Approximate values from a learned model for possibly hypothetical materials (not first-principles results):

Formula	Functional	Remark	Energy of formation from the elements [eV/atom]
amorphous Si33.1Al3.9Zr2.4O27.9N32.7	ML-r²SCAN+rVV10	a learned potential made the glass	-1.92
amorphous germanium-tellurium-sulfur (10 at.% Ge, 62 at.% Te and 28 at.% S)	ML-r²SCAN+rVV10	a learned potential made the glass	0.02
amorphous Hf24.4Zr5.9Mg4.5O65.2	ML-r²SCAN+rVV10	a learned potential made the glass	-3.65
amorphous Sb24Ge25Te51	ML-r²SCAN+rVV10	a learned potential made the glass	0.05
amorphous Zn83Zr17 oxide	ML-r²SCAN+rVV10	a learned potential made the glass	-2.01
amorphous iron-niobium-silicon-boron (78 at.% Fe, 7 at.% Nb, 10 at.% Si and 5 at.% B)	ML-r²SCAN	a learned potential made the glass	0.03
amorphous zirconium-boron (63 at.% Zr and 37 at.% B)	ML-r²SCAN	a learned potential made the glass	-0.29
amorphous Hf31.4Lu6.9O38.9N22.8	ML-r²SCAN+rVV10	a learned potential made the glass	-2.97
amorphous Si93B7 oxynitride with 22% N	ML-r²SCAN+rVV10	a learned potential made the glass	-2.43
amorphous magnesium-cobalt-tellurium (68 at.% Mg, 8 at.% Co and 24 at.% Te)	ML-r²SCAN	a learned potential made the glass	-0.30
amorphous Si16B12.7Al6.3Zn2.2O62.8	ML-r²SCAN+rVV10	a learned potential made the glass	-2.79
amorphous Y62W38 oxide	ML-r²SCAN+rVV10	a learned potential made the glass	-3.19
amorphous Al48Y22Si20B10 oxide	ML-r²SCAN+rVV10	a learned potential made the glass	-3.25
amorphous SiCN:H (16 at.% Si, 39 at.% C, 23 at.% N and 22 at.% H, 2.807 g/cc)	ML-r²SCAN+rVV10	a learned potential made the glass	-0.17
amorphous Sn16.9Si11.2Zn7.9O64	ML-r²SCAN+rVV10	a learned potential made the glass	-2.09
amorphous nickel-barium-silicon (73 at.% Ni, 5 at.% Ba and 22 at.% Si)	ML-r²SCAN	a learned potential made the glass	-0.27